Estimates, from a fitted model

Columns: ML-estimated energy gap [eV]; ML-estimated highest zone-centre phonon frequency [cm⁻¹]; ML-estimated Debye temperature θ_D [K]
K$_3$Y$_{0.98}$Ce$_{0.02}$P$_2$O$_8$ | 7.61 1100 420
K0.92Na0.08Bi5BaO9 | 2.74 670 210
Br22 O4 S5 | 2.62 840 110
In2 Se11 Sn1 Zn6 | 1.91 250 220
Nd4 O4 Se4 Ti1 (C2/m) | 0.37 530 280
CsNdZnSe3 | 2.52 230 180
CaZrO$_{0.18}$S$_{2.82}$ | 2.22 440 350
Cs2W5P8.55As0.45O33 | 1.87 1200 370
Mn1 N3 Rb3 Sr1 | 0.77 900 200
Mg1 Ni1 O2 | 4.09 500 730
YbAl3Pb2O8 | 3.95 910 340
Mg$_{0.75}$Cu$_{0.25}$Ti$_2$O$_5$ | 2.34 820 640
Zr$_{1.674}$P$_{0.186}$CuS$_4$ | 1.47 440 300
C2/c Rb3Sm(AsS4)2 | 2.25 470 180
Pb$_{0.58}$Ge$_{0.42}$Se | 0.69 210 170
VS3 | 0.92 600 320